Estimates, from a fitted model

For each compound: ML-estimated average volume per atom [Å³]; ML-estimated coefficient of thermal conductivity [W m⁻¹ K⁻¹]; ML-estimated melting point [K]; ML-estimated highest phonon frequency [cm⁻¹]; ML-estimated θ_D [K]
hexagonal Na2LiGe3 (P6_3/mmc): 23.8 1.22 740 403 245
Cs2VCuS4: 29.3 1.02 1100 493 183
K3P11H9S3: 19.35 2.09 510 2011 235
Pt0.9Te0.1: 15.67 16.8 1600 177 197
Tb2VGaH8O11: 9.65 1.71 940 2549 418
GdCuB5O10: 9.32 5.8 1500 1375 674
Cs6Tl2BCl15: 33.0 0.444 600 619 115
Mg4N6O19: 11.86 3.18 710 1551 375